# Values estimated by a neural network for possibly hypothetical materials (not first-principles results)

Within ML-r2SCAN+rVV10, Cu$_{3}$Cd$_{3}$Zn$_{3}$Zr$_{2}$Te$_{12}$ (I4/mmm) is found to have a C$_{13}$ of 41 GPa. Within ML-r2SCAN meta-GGA, Pu2BiO2 (I4/mmm) is found to have a C$_{13}$ of 45 GPa. C$_{13}$H$_{8}$Ga$_{2}$Se$_{3}$O$_{4}$ (Cc) was studied in ML-r2SCAN+rVV10, where its C$_{13}$ equals 10 GPa. Within ML-r2SCAN meta-GGA, PtS (P42/mmc) is found to have a C$_{13}$ of 112 GPa. Sr2Cu5Ga3 (P-4m2) was studied in ML-r2SCAN meta-GGA, where its C$_{13}$ equals 56 GPa. Within ML-r2SCAN meta-GGA, Ho3Ir3Ga8 (Immm) is found to have a C$_{13}$ of 74 GPa. Cr$_{7}$Ti$_{6}$O$_{24}$ (P$\bar{1}$) was studied in ML-r2SCAN+U, where its C$_{13}$ equals 140 GPa. Within ML-r2SCAN meta-GGA, Cu$_{9}$AcLi$_{2}$ (R$\bar{3}$m) is found to have a C$_{13}$ of 62 GPa. Sc$_{2}$Pt$_{2}$Th (I4/mmm) was studied in ML-r2SCAN meta-GGA, where its C$_{13}$ equals 95 GPa. Ni6InGa (P4/mmm) was studied in ML-r2SCAN meta-GGA, where its C$_{13}$ equals 161 GPa. Within ML-r2SCAN meta-GGA, Fe$_{8}$ReZr$_{3}$ (R3m) is found to have a C$_{13}$ of 96 GPa. YP$_{5}$ (yttrium pentaphosphide) (P2$_{1}$/m) was studied in ML-r2SCAN meta-GGA, where its C$_{13}$ equals 37 GPa. Pt$_{3}$Ag$_{3}$Zn$_{7}$Sc$_{3}$ (I4/mmm) was studied in ML-r2SCAN meta-GGA, where its C$_{13}$ equals 99 GPa. Within ML-r2SCAN meta-GGA, Au$_{9}$AlNb$_{6}$Ba$_{3}$ (C2/m) is found to have a C$_{13}$ of 57 GPa. Within ML-r2SCAN meta-GGA, DyOGe$_{2}$ (P2$_{1}$/m) is found to have a C$_{13}$ of 47 GPa. Y7Sb3 (R3m) was studied in ML-r2SCAN+rVV10, where its C$_{13}$ equals 31 GPa.